Surrogate-model predictions

Calculations on the CuSe$_2$(010)/BaGeF$_6$(01$\bar{1}$2) interface with estimated r2SCAN+rVV10 (remark: this method failed a lab check: work of separation) yield a work of separation of 0.3 J/m².